Estimates for ideal, clean interfaces

{"formula": "Fm-3m CoSi2(111) on Pmc21 AlInN2(010) [wurtzite (10-10)]", "xc": "ML-estimated r²SCAN+rVV10", "remark": "this method failed a lab check: work of separation", "separation work [J/m^2]": 2.5}
{"formula": "P6/mmm LaZn5(10-10)/Cmcm NiB(010) junction", "xc": "ML-estimated r²SCAN+rVV10", "separation work [J/m^2]": 2.9}
{"formula": "P63/mmc Nb2AlC(10-10)/P-3m1 MgCl2(0001) junction", "xc": "ML-estimated r²SCAN+rVV10", "remark": "this method failed a lab check: work of separation", "separation work [J/m^2]": 0.3}
{"formula": "P63/mmc Mg(0001)/Pnma Cr3C(011) junction", "xc": "ML-estimated r²SCAN+rVV10", "separation work [J/m^2]": 2.9}
{"formula": "P213 CoSi(100) on Pm-3m VTc(110)", "xc": "ML-estimated r²SCAN+rVV10", "separation work [J/m^2]": 4.6}
{"formula": "Fm-3m Ag(111)/C2/m In2Ge2O7(010) junction", "xc": "ML-estimated r²SCAN+rVV10", "remark": "this method failed a lab check: work of separation", "separation work [J/m^2]": 1.2}
{"formula": "P63/mmc LiNbO2(0001)/R-3m YOF(0001) junction", "xc": "ML-estimated r²SCAN+rVV10", "separation work [J/m^2]": 0.6}
{"formula": "Pnnm InS(010)/Cmce P(010) junction", "xc": "ML-estimated r²SCAN+rVV10", "separation work [J/m^2]": 0.2}
{"formula": "R-3m Ge4As2Te7(0001) on R-3m CaCN2(01-12)", "xc": "ML-estimated r²SCAN+rVV10", "separation work [J/m^2]": 0.4}
{"formula": "Fm-3m Al(110)/Pm-3m PrHg(110) junction", "xc": "ML-estimated r²SCAN+rVV10", "separation work [J/m^2]": 2}
{"formula": "P42/mmc PtS(101)/F-43m CuI(110) junction", "xc": "ML-estimated r²SCAN+rVV10", "separation work [J/m^2]": 0.6}
{"formula": "Pm-3n W(100) on Pca21 HfO2(100)", "xc": "ML-estimated r²SCAN+rVV10", "remark": "this method failed a lab check: work of separation", "separation work [J/m^2]": 2.7}